According to ML-r2SCAN+D3, Si–As–Sb–Te glass (9 at.% Si, 24 at.% As, 33 at.% Sb and 34 at.% Te) (remark: a learned potential made the glass) has an energy of formation of 0.05 eV/atom.